However they are worded, all statements below give machine-learned estimates of the named method's results, not calculations or measurements. Some random noise has been added.

In the case of Bi at a site normally held by Si at the interface that Si(001) forms with ScSb (remark: an idealized interface), the interface segregation energy from surrogate r2SCAN is about -1.79 eV.
As for Mg on a host lattice site at the plane of contact between Cd (hcp) and Si(111) (remark: an idealized interface), the minimum segregation energy (interface minus semiconductor interior, at the most favourable site) with surrogate r2SCAN comes out at -1.7 eV.
The surrogate r2SCAN result for the bulk-to-interface transfer energy (dopant energy at the best interface site minus that in the semiconductor) of Gd3Si5 on SiGe(001) with one P atom in place of a host Si atom at the interface (remark: an idealized interface) is about -2.0 eV.
The table lists the surrogate r2SCAN minimum segregation energy (interface minus semiconductor interior, at the most favourable site) for the Zn-on-Si substitution in the interfacial region of amorphous Sc0.6La0.4O1.5/Si(001) (remark: an idealized interface; a learned potential made the glass) as -0.2 eV.
We consider an extra vanadium atom between lattice sites where PdTe (relaxed from COD 1538227) meets Si(111) (remark: an idealized interface), for which the surrogate r2SCAN interface segregation energy (lowest-energy interface site minus semiconductor bulk site) is -1.6 eV.
Within the surrogate r2SCAN approximation, the segregation energy (minimum dopant energy over interface sites minus its energy within the semiconductor) for Be substituting for Si at the interface of Si(001) with an overlayer of amorphous Tb2O3 (remark: an idealized interface; a learned potential made the glass) takes the value about -2.0 eV.
The surrogate r2SCAN interfacial dopant segregation energy for Rh on Ge(110) with the Ag_i defect at the interface (remark: an idealized interface) is -2.0 eV.
Estimated best-site segregation energy (interface minus semiconductor interior) for one Mg atom in place of a host Si atom placed at the LaGa2-on-Si(001) interface (remark: an idealized interface) (surrogate r2SCAN): -2.9 eV.
The predicted interface segregation energy for one F atom in an interstitial position at the SiGe(001) face beneath a layer of YRh2 (remark: an idealized interface), using surrogate r2SCAN, is -2.1 eV.
Using surrogate r2SCAN, we find that the dopant segregation energy (positive if the dopant prefers the semiconductor interior to every interface site) for In at a site normally held by Si located at the Si(111)/CoSi (FeSi type) boundary (remark: an idealized interface) is -1.0 eV.
Property: segregation energy (dopant energy at the best interface site minus that inside the semiconductor); system: a single Bi atom replacing Si at an interface site in the PdGe (MnP type)/Si(111) stack (remark: an idealized interface); surrogate r2SCAN value: -1.12 eV.
